Surrogate-model predictions

Q: What does estimated r2SCAN give for migration of the chromium interstitial in corundum alumina in R-3c (q=+2)?
A: The migration barrier is 3.77 eV.

Task: estimate the estimated HSE06 result for the Cu_Ge-Zr_Ge complex in rutile germanium dioxide.
Answer: E_b (Cu_Ge (q = -1) + Zr_Ge (q = 0) -> (Cu_Ge-Zr_Ge) (q = -1), energy cost of separating the pair) 0.34 eV

Task: estimate the ML-estimated HSE06 result for the I_O-Mn_i complex in ferroelectric orthorhombic hafnium oxide (remark: shallow levels aren't counted).
Answer: (4+/3+) transition level below the conduction band 4.08 eV

Task: estimate the ML-estimated HSE06 result for a complex of Zn-site Al and Zn-site B in sphalerite (zinc sulfide) (remark: shallow levels aren't counted).
Answer: (2+/0) transition level above the valence band 2.7 eV

Q: What does ML-estimated HSE06 give for the Be_i-Be_i complex in α-quartz silica (remark: shallow levels aren't counted)?
A: The (2+/0) transition level above the valence band is 5.22 eV.

Q: What does estimated HSE06 give for Cu on Si's site next to O on N's site in Si2N2O in Cmc21?
A: The E_b (Cu_Si (q = -2) + O_N (q = +1) -> (Cu_Si-O_N) (q = -1), energy cost of separating the pair) is 2.93 eV.

Q: What does ML-estimated HSE06 give for the C_Zn-Zr_Zn complex in wurtzite zinc oxide in P63mc (remark: shallow levels aren't counted)?
A: The (4+/2+) transition level above the valence band is 1.32 eV.

Q: What does ML-estimated HSE06 give for the C_Ge-F_i complex in zinc-blende Si0.5Ge0.5 (alloy in an ordered configuration) (remark: shallow levels aren't counted)?
A: The (+/-) transition level above the valence band is 0.53 eV.